Surrogate-model predictions

monoclinic HfO2 in P21/c, interstitial F next to interstitial Li by ML-predicted HSE06 (remark: shallow levels aren't counted) -> transition level above valence band (+1/0) 1.04 eV